The numbers that follow are not calculations or measurements: all are machine-learned estimates of what the specified method would give. Some random noise has been added.

The neutral-state binding energy that estimated HSE06 assigns to one Cu atom in place of a host Ge atom with a single Zn interstitial as its nearest neighbour in germanium is 2.11 eV.
The capture energy (drop in energy on adding one neutral interstitial to the neutral cluster) for an interstitial N atom attached to the dopant-decorated vacancy Sb3V in silicon, according to estimated HSE06, is 1.1 eV.
What does estimated r2SCAN give for the minimum segregation energy (interface minus semiconductor interior, at the most favourable site) of Mg substituting for Si at the boundary between Si(001) and a film of Au3Cu (remark: an idealized interface)? -2.1 eV.
Question: For a single vanadium interstitial in the interfacial region of TiNi2Ga (relaxed from COD 1522461)/Ge(110) (remark: an idealized interface), what is the segregation energy (minimum dopant energy over interface sites minus its energy within the semiconductor) in estimated r2SCAN? Answer: about -2.6 eV.
System: one Al atom in an interstitial position located at the Si(001)/WB boundary (remark: an idealized interface); functional: estimated r2SCAN; segregation energy (best interface site versus semiconductor bulk, negative values favour pile-up): about -2.6 eV.
